Formula	Functional	Remark	Result
amorphous Zr0.6Al0.4O1.8 on Si	ML-r2SCAN with hybrid band edges, after melting in r2SCAN	this method failed a lab check	CBM of Zr$_{0.6}$Al$_{0.4}$O$_{1.8}$ relative to Si 1.31 eV
monolayer WS$_{2}$ with a Mg$_{0.6}$Zr$_{0.4}$O$_{1.4}$ overlayer	ML-r2SCAN with hybrid band edges	a learned potential made the glass; this method failed a lab check	CBM of Mg$_{0.6}$Zr$_{0.4}$O$_{1.4}$ relative to WS$_{2}$ 2.57 eV
amorphous Zr0.6Y0.4O1.8 on monolayer MoS2	ML-r2SCAN with hybrid band edges	a learned potential made the glass; this method failed a lab check	CBM of Zr$_{0.6}$Y$_{0.4}$O$_{1.8}$ relative to MoS$_{2}$ 2.69 eV
InP with a Ti$_{0.9}$Ca$_{0.1}$O$_{1.9}$ overlayer	ML-r2SCAN with hybrid band edges	a learned potential made the glass; this method failed a lab check	CBM of Ti$_{0.9}$Ca$_{0.1}$O$_{1.9}$ relative to InP 1.34 eV
GaN with a P$_{0.8}$Be$_{0.2}$O$_{2.2}$ overlayer	ML-r2SCAN with hybrid band edges	a learned potential made the glass; this method failed a lab check	CBM of P$_{0.8}$Be$_{0.2}$O$_{2.2}$ relative to GaN 4.83 eV
amorphous Ho0.8Zr0.2O1.6 on 4H-SiC	ML-r2SCAN with hybrid band edges	a learned potential made the glass; this method failed a lab check; 4f levels left out	CBM of Ho$_{0.8}$Zr$_{0.2}$O$_{1.6}$ relative to 4H-SiC 0.06 eV
Si with an Al$_{0.9}$Ho$_{0.1}$O$_{1.5}$ overlayer	ML-r2SCAN with hybrid band edges	a learned potential made the glass; this method failed a lab check; 4f levels left out	CBM of Al$_{0.9}$Ho$_{0.1}$O$_{1.5}$ relative to Si 1.60 eV
amorphous Hf0.7Sn0.3O2 on InP	ML-r2SCAN with hybrid band edges	a learned potential made the glass; this method failed a lab check	CBM of Hf$_{0.7}$Sn$_{0.3}$O$_{2}$ relative to InP 1.45 eV
Ga$_{2}$AsSb with a Ga$_{0.9}$Zn$_{0.1}$O$_{1.45}$ overlayer	ML-r2SCAN with hybrid band edges	a learned potential made the glass; this method failed a lab check	CBM of Ga$_{0.9}$Zn$_{0.1}$O$_{1.45}$ relative to Ga$_{2}$AsSb 0.24 eV
amorphous Si0.9Hf0.1O2 on monolayer MoSe2	ML-r2SCAN with hybrid band edges	a learned potential made the glass; this method failed a lab check	CBM of Si$_{0.9}$Hf$_{0.1}$O$_{2}$ relative to MoSe$_{2}$ 2.63 eV
4H-SiC with an Al$_{0.7}$B$_{0.3}$O$_{0.6}$N$_{0.6}$ overlayer	ML-r2SCAN with hybrid band edges	a learned potential made the glass; this method failed a lab check	CBM of Al$_{0.7}$B$_{0.3}$O$_{0.6}$N$_{0.6}$ relative to 4H-SiC 1.10 eV
amorphous Si0.8Y0.2O1.9 on monolayer WS2	ML-r2SCAN with hybrid band edges	a learned potential made the glass; this method failed a lab check	CBM of Si$_{0.8}$Y$_{0.2}$O$_{1.9}$ relative to WS$_{2}$ 2.47 eV
InGaSb$_{2}$ with an Al$_{0.6}$Nb$_{0.4}$O$_{1.9}$ overlayer	ML-r2SCAN with hybrid band edges	a learned potential made the glass; this method failed a lab check	CBM of Al$_{0.6}$Nb$_{0.4}$O$_{1.9}$ relative to InGaSb$_{2}$ 2.08 eV
GaN with an Al$_{0.6}$Er$_{0.4}$O$_{1.5}$ overlayer	ML-r2SCAN with hybrid band edges	a learned potential made the glass; this method failed a lab check; 4f levels left out	CBM of Al$_{0.6}$Er$_{0.4}$O$_{1.5}$ relative to GaN 2.05 eV
amorphous Dy0.9B0.1O1.5 on GaN	ML-r2SCAN with hybrid band edges	a learned potential made the glass; this method failed a lab check; 4f levels left out	CBM of Dy$_{0.9}$B$_{0.1}$O$_{1.5}$ relative to GaN 1.52 eV
monolayer WS$_{2}$ with a Hf$_{0.5}$Mg$_{0.5}$O$_{1.09}$N$_{0.27}$ overlayer	ML-r2SCAN with hybrid band edges	a learned potential made the glass; this method failed a lab check	CBM of Hf$_{0.5}$Mg$_{0.5}$O$_{1.09}$N$_{0.27}$ relative to WS$_{2}$ 2.40 eV
amorphous Ga0.5Zr0.5O1.5N0.17 on GaN	ML-r2SCAN with hybrid band edges	a learned potential made the glass; this method failed a lab check	CBM of Ga$_{0.5}$Zr$_{0.5}$O$_{1.5}$N$_{0.17}$ relative to GaN 1.21 eV
InGaAs$_{2}$ with a SiO$_{1.71}$N$_{0.19}$ overlayer	ML-r2SCAN with hybrid band edges	a learned potential made the glass; this method failed a lab check	CBM of Si$_{1}$O$_{1.71}$N$_{0.19}$ relative to InGaAs$_{2}$ 4.50 eV
Si with a NbO$_{1.29}$Ba$_{0.14}$ overlayer	ML-r2SCAN with hybrid band edges	a learned potential made the glass; this method failed a lab check	CBM of Nb$_{1}$O$_{1.29}$Ba$_{0.14}$ relative to Si 0.65 eV
amorphous Al0.7B0.3O1.5 on InP	ML-r2SCAN with hybrid band edges	a learned potential made the glass; this method failed a lab check	CBM of Al$_{0.7}$B$_{0.3}$O$_{1.5}$ relative to InP 3.53 eV
amorphous Nd2Zn2O5 on 3C-SiC	ML-r2SCAN with hybrid band edges	a learned potential made the glass; this method failed a lab check; 4f levels left out	CBM of Nd$_{2}$Zn$_{2}$O$_{5}$ relative to 3C-SiC 1.55 eV
amorphous Hf0.7Al0.3O1.85 on monolayer WSe2	ML-r2SCAN with hybrid band edges	a learned potential made the glass; this method failed a lab check	CBM of Hf$_{0.7}$Al$_{0.3}$O$_{1.85}$ relative to WSe$_{2}$ 1.57 eV
monolayer WS$_{2}$ with a Nb$_{2}$Ti$_{2}$O$_{9}$ overlayer	ML-r2SCAN with hybrid band edges	a learned potential made the glass; this method failed a lab check	CBM of Nb$_{2}$Ti$_{2}$O$_{9}$ relative to WS$_{2}$ -0.02 eV
monolayer MoTe$_{2}$ with a MgTiO$_{3}$ overlayer	ML-r2SCAN with hybrid band edges	a learned potential made the glass; this method failed a lab check	CBM of MgTiO$_{3}$ relative to MoTe$_{2}$ 1.25 eV
InGaP$_{2}$ with a ZrO$_{2}$ overlayer	ML-r2SCAN with hybrid band edges	a learned potential made the glass; this method failed a lab check	CBM of ZrO$_{2}$ relative to InGaP$_{2}$ 1.41 eV
amorphous Zn0.6Ho0.4O1.2 on GaAs	ML-r2SCAN with hybrid band edges	a learned potential made the glass; this method failed a lab check; 4f levels left out	CBM of Zn$_{0.6}$Ho$_{0.4}$O$_{1.2}$ relative to GaAs 0.45 eV
amorphous Zn0.7Y0.3O1.59N0.18 on GaN	ML-r2SCAN with hybrid band edges	a learned potential made the glass; this method failed a lab check	CBM of Zn$_{0.7}$Y$_{0.3}$O$_{1.59}$N$_{0.18}$ relative to GaN 0.43 eV
GaN with a Zn$_{0.9}$La$_{0.1}$O$_{0.43}$N$_{1.01}$ overlayer	ML-r2SCAN with hybrid band edges	a learned potential made the glass; this method failed a lab check	CBM of Zn$_{0.9}$La$_{0.1}$O$_{0.43}$N$_{1.01}$ relative to GaN -0.27 eV
4H-SiC with a Ti$_{0.9}$Ba$_{0.1}$O$_{1.9}$ overlayer	ML-r2SCAN with hybrid band edges	a learned potential made the glass; this method failed a lab check	CBM of Ti$_{0.9}$Ba$_{0.1}$O$_{1.9}$ relative to 4H-SiC -0.35 eV
monolayer MoS$_{2}$ with a Zn$_{0.8}$B$_{0.2}$O$_{1.1}$ overlayer	ML-r2SCAN with hybrid band edges	a learned potential made the glass; this method failed a lab check	CBM of Zn$_{0.8}$B$_{0.2}$O$_{1.1}$ relative to MoS$_{2}$ 1.06 eV
amorphous P0.6Hf0.4O2.3 on GaN	ML-r2SCAN with hybrid band edges	a learned potential made the glass; this method failed a lab check	CBM of P$_{0.6}$Hf$_{0.4}$O$_{2.3}$ relative to GaN 3.71 eV
Ge with a Ta$_{0.8}$Zr$_{0.2}$O$_{2.4}$ overlayer	ML-r2SCAN with hybrid band edges	a learned potential made the glass; this method failed a lab check	CBM of Ta$_{0.8}$Zr$_{0.2}$O$_{2.4}$ relative to Ge 1.70 eV